Machine-learning estimates for real and hypothetical materials (not simulated directly)

Crystal  Functional  Remark  n-type Schottky barrier height [eV]
Mg2NF(001) covered by NiSi(011), fit 3  ML-r2SCAN+rVV10 with HSE06 band edges  this method failed a lab check  1.24
Bi2O2Se(103) covered by TaSi2(10-10)  ML-r2SCAN+rVV10 with HSE06 band edges  this method failed a lab check  -0.51
AgAlS2(101) covered by Ru2B3(10-12)  ML-r2SCAN+rVV10 with HSE06 band edges  this method failed a lab check  1.54
Fm-3m TiN(100) on I4mm Pb2ZrTiO6(110) [perovskite (100)]  ML-r2SCAN+rVV10 with HSE06 band edges  this method failed a lab check  0.33
InGa3N4(010) [wurtzite (11-20)] covered by Ir(100)  ML-r2SCAN+rVV10 with HSE06 band edges  this method failed a lab check  0.55
P63/mmc Co(0001) on Pm-3m ScF3(100)  ML-r2SCAN+rVV10 with HSE06 band edges  this method failed a lab check  2.36
SrZn2As2(10-11) covered by Pd3Te2(010)  ML-r2SCAN+rVV10 with HSE06 band edges  this method failed a lab check  0.92
SiO2(101) (P41212) covered by Na(110)  ML-r2SCAN+rVV10 with HSE06 band edges  this method failed a lab check  2.01